Machine-learning estimates, not calculations

Cmcm ScSi(111)/Pnma Ir$_2$Si(001) interface
functional: ML-r²SCAN+rVV10
ideal work of separation (W$_{sep}$): 4 J/m^2

Fm-3m Ni(110)/Cmc2$_1$ Si$_2$N$_2$O(100) interface
functional: ML-r²SCAN+rVV10
remark: this method failed a lab check: work of separation
ideal work of separation (W$_{sep}$): 2.4 J/m^2